Read every value below as a machine-learned estimate of what the stated method would give, not as a calculation or measurement. Some random noise has been added.

Next is a vacancy of O next to P on O's site in tetragonal SrTiO3 (I4/mcm), where ML-predicted HSE puts the binding energy of the complex (positive if bound) for neutral defects at 3.2 eV.
The binding energy (positive if they attract) (between neutral defects) for a H–Co defect pair (H$_\text{O}$–Co$_\text{i}$) in baddeleyite (zirconia), according to ML-predicted HSE, is about 2.4 eV.
Result for Re(0001) on NbN(001) (rock salt structure) with 1/4 ML of P where the two meet (remark: not checked against measurements), ML-predicted r²SCAN level, relaxed work of separation (impurity left on the energetically preferred surface): 1.1 J/m^2.
Turning to Mn<sub>B</sub>-Sr<sub>B</sub> in h-boron nitride, the ML-predicted HSE E<sub>b</sub> for neutral pair from neutral constituents (positive = bound) amounts to 1.6 eV.
According to ML-predicted r²SCAN, the segregation energy per atom (most stable interface position minus a position inside the semiconductor) for the Tl/Ge(001) interface with the Cl_i defect (remark: an idealized interface) equals -3.0 eV.
With exchange and correlation described by ML-predicted HSE, the vacancy-dopant cluster binding energy (amount by which the neutral cluster lies below all its isolated neutral parts) for a vacancy decorated with one B and two Al on adjacent substitutional sites in diamond-cubic Ge (Fd-3m, cubic) is 1.2 eV.
Applied to a single H interstitial at the interface that Si(001) forms with a-B0.9Hf0.1O1.55 (remark: an idealized interface; a learned potential made the glass), ML-predicted r²SCAN gives the segregation energy (final minus initial energy as the dopant leaves the semiconductor interior for the best interface site) as -0.7 eV.
The trap binding energy (last interstitial only, all species neutral, positive if trapped) obtained with ML-predicted HSE for a vacancy decorated with one Se on adjacent substitutional sites in α-germanium with the Zr_i defect attached is about 2.1 eV.
For a vacancy of N next to Na on Si's site in beta-Si3N4 (P63/m), ML-predicted HSE gives the binding energy (positive if they attract) (between neutral defects) as about 6.16 eV.
Based on ML-predicted HSE, the binding energy (positive if they attract) (between neutral defects) for Sc$_{i}$-Al$_{B}$ in hexagonal BN is estimated at about 2.36 eV.
Note that the ML-predicted r²SCAN dopant segregation energy (positive if the dopant prefers the semiconductor interior to every interface site) for an interface between VRh3 and SiGe(001) containing B at an interstitial site (remark: an idealized interface) is -3.3 eV.
